# Surrogate-model predictions (not calculations)

With ML-DFT-r2SCAN, we obtain for Y2RuAl3 (No. 166) a cohesive energy Ec of 4.84 eV/atom.
With ML-DFT-r2SCAN, we obtain for Ca3DyAlTi3O12 (Pc) a cohesive energy Ec of 6.62 eV/atom.